Estimated by a model fitted to DFT

{"formula": "cubic Nb₃Pt(110) on an orthorhombic SrH₂(100) substrate", "xc": "ML-predicted r2SCAN+rVV10", "remark": "this method failed a lab check: work of separation", "work of separation [J/m2]": 2.14}
{"formula": "Fm-3m LaBi(100) on R-3m RbSmO2(10-14)", "xc": "ML-predicted r2SCAN+rVV10", "remark": "this method failed a lab check: work of separation", "work of separation [J/m2]": 0.62}
{"formula": "tetragonal SnO₂(100) on a fluorite CaF₂(110) substrate", "xc": "ML-predicted r2SCAN+rVV10", "work of separation [J/m2]": 0.96}
{"formula": "cubic ScF₃(110) on an orthorhombic SiSe₂(010) substrate", "xc": "ML-predicted r2SCAN+rVV10", "work of separation [J/m2]": 0.23}